Properties predicted by machine learning for real and hypothetical materials (not first-principles results):

ML-r²SCAN predicts that La2NbAg (space group P-1) has a predicted band gap of 0.0 eV. ML-r²SCAN+rVV10 gives H8C8SO2 (space group P1) a shear modulus of 5 GPa. ML-r²SCAN gives neutral V_{Tl} in TlInW2O8 (space group P4mm) (in the thallium-rich limit) a formation energy of 2.6 eV. ML-r²SCAN+U gives AgMnTaO4(011) (space group P-1) (from the bulk band edges) an ionization energy of 5.4 eV. ML-r²SCAN with HSE06 band edges predicts that Hf_{La} in La2HfO5 (space group Pnma) (remark: further charges may be stable) has a transition level above valence band (+1/0) of 5.0 eV. ML-r²SCAN predicts that BaPbHf2Ge3O12(012) (space group P2_12_12_1) has a surface energy of 1.1 J/m2. ML-HSE06 predicts that N_{O} in Cu2WO4 (space group P-1) (remark: further charges may be stable) has a transition level above valence band (0/-1) of 0.6 eV. ML-r²SCAN with HSE06 band edges predicts that CaPb3 on top of SiGe (001) (remark: this method failed a lab check) has an electron barrier of 0.5 eV. ML-r²SCAN+rVV10 with HSE06 band edges gives 1L-PdSe2 on a Ni (111) electrode (remark: this method failed a lab check) an electron barrier of 1.0 eV. ML-r²SCAN gives the (20-1) surface of Rb2PbS3 (space group C2/m) a surface energy of 0.2 J/m2. ML-HSE06 + spin-orbit coupling gives the Ga0.1875In0.8125As/In0.4375Al0.5Ga0.0625As0.75Sb0.25 heterojunction, strained to InP (001) (remark: this method failed a lab check) an electron barrier from the first layer into the second of 0.7 eV. ML-r²SCAN predicts that the (011) surface of SrHoIn (space group Cmcm) has a surface energy of 0.7 J/m2. ML-r²SCAN+rVV10 gives PtIn32As7Si24 (space group Cmm2) a formation energy of -0.1 eV/atom. ML-r²SCAN predicts that Zr2C (space group Fd-3m) has a phonon-limited resistivity at 300 K of 29 μΩ cm. ML-G0W0 with spin-orbit coupling predicts that CdZnGeS4 (space group I-4) has a predicted band gap of 3.5 eV. ML-r²SCAN gives Al3ZnNi3Pt6 (space group Pm-3n) a formation energy of -0.7 eV/atom.